Within ML-r²SCAN+rVV10, Ga-terminated Ti2GaC(0001) with a Fe(110) overlayer (remark: this method failed a lab check) is found to have a work of separation W_sep of 3.85 J/m^2.

Within ML-r²SCAN+rVV10, Ir(111) on YPO4(100) (zircon structure) (remark: this method failed a lab check) is found to have a work of separation W_sep of 0.84 J/m^2.

KCl(110) with an Au(001) overlayer was studied in ML-r²SCAN+rVV10 (remark: this method failed a lab check), where its work of separation W_sep equals 0.45 J/m^2.

Within ML-r²SCAN+rVV10, Ti-terminated Ti2SC(0001) with a Bi(0001) overlayer (remark: this method failed a lab check) is found to have a work of separation W_sep of 1.96 J/m^2.

N-terminated Ta2N(11−21) with a La(001) overlayer was studied in ML-r²SCAN+rVV10 (remark: this method failed a lab check), where its work of separation W_sep equals 2.52 J/m^2.

Within ML-r²SCAN+rVV10, polar orthorhombic hafnia-type ZrO2(100) with a K(110) overlayer (remark: this method failed a lab check) is found to have a work of separation W_sep of 0.61 J/m^2.

Ta-terminated tungsten carbide-type TaN(10−11) with a Be(0001) overlayer was studied in ML-r²SCAN+rVV10 (remark: this method failed a lab check), where its work of separation W_sep equals 3.71 J/m^2.

Within ML-r²SCAN+rVV10, ZrSiO4(101) with a NiAl(110) overlayer (remark: this method failed a lab check) is found to have a work of separation W_sep of 1.28 J/m^2.

B-terminated NbB2(0001) with a CoAl(110) overlayer was studied in ML-r²SCAN+rVV10 (remark: this method failed a lab check), where its work of separation W_sep equals 3.96 J/m^2.

Within ML-r²SCAN+rVV10, Cr(110) on LaGaO3(120) (orthorhombic perovskite structure) (remark: this method failed a lab check) is found to have a work of separation W_sep of 2.25 J/m^2.

Within ML-r²SCAN+rVV10, Pd2Si(0001) with a Mg(0001) overlayer (remark: this method failed a lab check) is found to have a work of separation W_sep of 2.33 J/m^2.

Si-terminated Mo3Si(110) with a Pd(111) overlayer was studied in ML-r²SCAN+rVV10 (remark: this method failed a lab check), where its work of separation W_sep equals 4.12 J/m^2.

Within ML-r²SCAN+rVV10, Al(001) on MoB2(10−14) (rhombohedral MoB2 structure) (remark: this method failed a lab check) is found to have a work of separation W_sep of 2.85 J/m^2.

Within ML-r²SCAN+rVV10, Os(0001) on GeO2(100) (rutile structure) (remark: this method failed a lab check) is found to have a work of separation W_sep of 1.43 J/m^2.

MgF2(110) with a Zr(0001) overlayer was studied in ML-r²SCAN+rVV10 (remark: this method failed a lab check), where its work of separation W_sep equals 1.01 J/m^2.

Within ML-r²SCAN+rVV10, Sb2O3(100) with a Pt3Sn(111) overlayer (remark: this method failed a lab check) is found to have a work of separation W_sep of 0.61 J/m^2.